Estimated by a model fitted to DFT

I4/mmm TiGa3(112) on Cmc21 Si2N2O(100) | ML-r²SCAN+rVV10 (remark: this method failed a lab check: work of separation) | work of separation (WoS): 2.7 J/m2
Mo$_3$Ga (111) [Pm$\bar{3}$n] on a silver (110) [Fm$\bar{3}$m] substrate | ML-r²SCAN+rVV10 | work of separation (WoS): 2.9 J/m2
TiO2-terminated strontium titanate (001) (cubic perovskite structure)–scandium (0001) interface | ML-r²SCAN+rVV10 (remark: this method failed a lab check: a work of adhesion's change between two substrates) | interfacial cleavage energy: 2.9 J/m2
titanium diboride (10$\bar{1}$1) [P6/mmm] on a cesium hexafluorogermanate (111) [Fm$\bar{3}$m] substrate | ML-r²SCAN+rVV10 (remark: this method failed a lab check: work of separation) | work of separation (WoS): 0.6 J/m2
pentatitanium trisilicide (0001) [P6$_3$/mcm] on a La$_2$GeI$_2$ (0001) [R$\bar{3}$m] substrate | ML-r²SCAN+rVV10 (remark: this method failed a lab check: work of separation) | work of separation (WoS): 1 J/m2
yttrium orthoaluminate (010) (orthorhombic perovskite structure)–Pt$_3$Sn (111) interface | ML-r²SCAN+rVV10 (remark: this method failed a lab check: a work of adhesion's change between two substrates) | interfacial cleavage energy: 2.2 J/m2
NbIr (110) [P4/mmm] on a silicon disulfide (110) [Ibam] substrate | ML-r²SCAN+rVV10 (remark: this method failed a lab check: work of separation) | work of separation (WoS): 1.2 J/m2
Cu$_3$Sn (001) [Pmmn] on an indium (101) [I4/mmm] substrate | ML-r²SCAN+rVV10 | work of separation (WoS): 1.3 J/m2
manganese sulfide (100) [Fm$\bar{3}$m] on a Sr$_3$SiO (010) [Pnma] substrate | ML-r²SCAN+rVV10 | work of separation (WoS): 1.1 J/m2
Pt(111) on Sn-ended Zr2SnC(0001) (211 MAX structure) | ML-r²SCAN+rVV10 (remark: this method has passed no lab check, and failed one on pairs that react) | interfacial cleavage energy: 3.7 J/m2
silicon nitride (10$\bar{1}$0) [P6$_3$/m] on a Na$_2$HgO$_2$ (001) [I4/mmm] substrate | ML-r²SCAN+rVV10 | work of separation (WoS): 1.5 J/m2
zinc selenide (100) [F$\bar{4}$3m] on a lithium hydroxide (001) [P4/nmm] substrate | ML-r²SCAN+rVV10 | work of separation (WoS): 0.3 J/m2
Nb$_3$Si$_2$ (100) [P4/mbm] on a Ta$_2$Te$_3$ (20$\bar{1}$) [C2/m] substrate | ML-r²SCAN+rVV10 | work of separation (WoS): 1.6 J/m2
copper vanadium selenide (100) [P$\bar{4}$3m] on a tin(IV) fluoride (001) [I4/mmm] substrate | ML-r²SCAN+rVV10 | work of separation (WoS): 0.4 J/m2
hafnium monosilicide (110) [Pnma] on a Pt$_5$Se$_4$ (001) [P2$_1$/c] substrate | ML-r²SCAN+rVV10 | work of separation (WoS): 1.9 J/m2
RbHoS$_2$ (10$\bar{1}$4) [R$\bar{3}$m] on a lithium antimonide (111) [Fm$\bar{3}$m] substrate | ML-r²SCAN+rVV10 | work of separation (WoS): 0.8 J/m2
praseodymium oxytelluride (101) [I4/mmm] on a Ba$_2$ZnN$_2$ (101) [I4/mmm] substrate | ML-r²SCAN+rVV10 | work of separation (WoS): 1.8 J/m2
P63/mmc PtSb(10-10) on R-3m Y2C(0001) | ML-r²SCAN+rVV10 | work of separation (WoS): 2.3 J/m2
F-43m CdS(100) on R-3m CuRhO2(10-11) | ML-r²SCAN+rVV10 | work of separation (WoS): 1.6 J/m2
Pd$_3$S (001) [Cmcm] on a calcium pyroniobate (110) [Fd$\bar{3}$m] substrate | ML-r²SCAN+rVV10 (remark: this method failed a lab check: work of separation) | work of separation (WoS): 0.6 J/m2
sodium oxide (111) [Fm$\bar{3}$m] on an erbium oxyselenide (0001) [P$\bar{3}$m1] substrate | ML-r²SCAN+rVV10 | work of separation (WoS): 0.9 J/m2
hafnium diboride (10$\bar{1}$1) [P6/mmm] on a tellurium dioxide (100) [P4$_1$2$_1$2] substrate | ML-r²SCAN+rVV10 (remark: this method failed a lab check: work of separation) | work of separation (WoS): 1.5 J/m2
scandium diboride (0001) [P6/mmm] on a NbGa$_3$ (001) [I4/mmm] substrate | ML-r²SCAN+rVV10 | work of separation (WoS): 4.7 J/m2
P21/m HfSe3(001) on Fd-3m La2Hf2O7(110) | ML-r²SCAN+rVV10 | work of separation (WoS): 0.3 J/m2
hafnium diselenide (0001) [P$\bar{3}$m1] on an YCuS$_2$ (100) [Pnma] substrate | ML-r²SCAN+rVV10 | work of separation (WoS): 0.3 J/m2
P-3m1 Sc2C(0001) on Pm-3m SrHg(111) | ML-r²SCAN+rVV10 | work of separation (WoS): 1.9 J/m2
YZn (100) [Pm$\bar{3}$m] on a Gd$_3$NbO$_7$ (010) [Cmcm] substrate | ML-r²SCAN+rVV10 (remark: this method failed a lab check: work of separation) | work of separation (WoS): 1.4 J/m2
CaZnF$_4$ (001) [I4$_1$/a] on a BiGaO$_3$ (001) [Pcca] substrate | ML-r²SCAN+rVV10 | work of separation (WoS): 1.1 J/m2
Pnma ZrGe(001) on Fd-3m LiGa(111) | ML-r²SCAN+rVV10 | work of separation (WoS): 1.4 J/m2
nickel (111) [Fm$\bar{3}$m] on a sodium bifluoride (01$\bar{1}$2) [R$\bar{3}$m] substrate | ML-r²SCAN+rVV10 (remark: this method failed a lab check: work of separation) | work of separation (WoS): 0.4 J/m2
Mo$_3$Te$_4$ (10$\bar{1}$1) [R$\bar{3}$] on a niobium-germanium (100) [Pm$\bar{3}$n] substrate | ML-r²SCAN+rVV10 | work of separation (WoS): 2.4 J/m2
niobium (110) [Im$\bar{3}$m] on a Ti$_3$AlN (100) [Pm$\bar{3}$m] substrate | ML-r²SCAN+rVV10 | work of separation (WoS): 3.6 J/m2